Estimated by a model fitted to DFT

zinc-blende ZnS, Nb_i diffusion, q=+2; ML-HSE06; migration barrier: 1.37 eV
ZnTe in F-43m, Sn migration by the vacancy mechanism, zinc-blende, on Zn's site, paired with a vacancy of Zn, charge -2; estimated HSE06; migration barrier: 1.49 eV
C in Fd-3m, Te migration by the interstitial mechanism, diamond-cubic, charge 0; ML-predicted HSE06; migration barrier: 6.29 eV